Surrogate-model predictions for materials that may not exist (not calculations).

## amorphous As30Se70
ML-HSE06 results
remark: a learned potential made the glass
estimated bandgap energy with band tails omitted: 2.17 eV

## (SiO<sub>2</sub>)<sub>0.889</sub>(Al<sub>2</sub>O<sub>3</sub>)<sub>0.037</sub>(MgO)<sub>0.053</sub>(La<sub>2</sub>O<sub>3</sub>)<sub>0.021</sub> glass
ML-HSE06 results
remark: a learned potential made the glass
estimated electronic gap counting tail states: 5.89 eV

## amorphous Si67Mg19Y9La5 oxide
ML-r²SCAN results
remark: a learned potential made the glass
estimated electronic gap counting tail states: 4.48 eV

## Si<sub>0.58</sub>Mg<sub>0.42</sub>O<sub>1.35</sub>N<sub>0.15</sub> glass
ML-HSE06 results
remark: a learned potential made the glass
estimated electronic gap counting tail states: 4.68 eV